Estimates for ideal, clean interfaces

Within ML-r2SCAN+rVV10, ScAs (100) on top of Cu$_{6}$Sn$_{5}$ (001) is found to have a work of separation of 1.2 J/m².
orthorhombic BaTiO$_{3}$ (100) on top of Ba$_{2}$ZnN$_{2}$ (001) was studied in ML-r2SCAN+rVV10, where its work of separation equals 3.1 J/m².
Within ML-r2SCAN+rVV10, the tetragonal BaNb₄O₆(001)/cubic Tl₂PtCl₆(100) interface (remark: this method failed a lab check: work of separation) is found to have a work of separation of 0.7 J/m².
Fm-3m Ni(100) on Pmmn TaNi3(001) was studied in ML-r2SCAN+rVV10, where its work of separation equals 4.7 J/m².
Within ML-r2SCAN+rVV10, P4/mmm CuAu(001) on R-3m NaInSe2(01-12) (remark: this method failed a lab check: work of separation) is found to have a work of separation of 1.2 J/m².
HfSi (110) on top of Ba$_{3}$GeO (010) was studied in ML-r2SCAN+rVV10 (remark: this method failed a lab check: work of separation), where its work of separation equals 1.6 J/m².
Within ML-r2SCAN+rVV10, FeCo (110) on top of CaB$_{2}$O$_{4}$ (001) (remark: this method failed a lab check: work of separation) is found to have a work of separation of 0.8 J/m².
Within ML-r2SCAN+rVV10, Fm-3m Ir(110) on Im-3m Cr(110) is found to have a work of separation of 5.7 J/m².
Ag$_{2}$MoO$_{4}$ (110) on top of CaF$_{2}$ (110) was studied in ML-r2SCAN+rVV10, where its work of separation equals 0.6 J/m².
Within ML-r2SCAN+rVV10, Fm-3m Cu(100) on R-3m YOF(0001) (remark: this method failed a lab check: work of separation) is found to have a work of separation of 0.5 J/m².
Pnma Ni2Si(001) on P4/mmm TlAlF4(001) was studied in ML-r2SCAN+rVV10 (remark: this method failed a lab check: work of separation), where its work of separation equals 0.6 J/m².
TaN (10$\bar{1}$0) [P$\bar{6}$m2] on top of PtP$_{2}$ (100) was studied in ML-r2SCAN+rVV10 (remark: this method failed a lab check: work of separation), where its work of separation equals 1.4 J/m².
Within ML-r2SCAN+rVV10, TiTc (110) on top of TiN (100) is found to have a work of separation of 2.8 J/m².
Within ML-r2SCAN+rVV10, Cu (110) on top of NiF$_{2}$ (110) (remark: this method failed a lab check: work of separation) is found to have a work of separation of 1 J/m².
Within ML-r2SCAN+rVV10, Co$_{2}$Si (001) on top of W$_{5}$Si$_{3}$ (101) is found to have a work of separation of 4.2 J/m².
PdCoO$_{2}$ (0001) on top of BeSe (111)A was studied in ML-r2SCAN+rVV10 (remark: this method failed a lab check: work of separation), where its work of separation equals 2.5 J/m².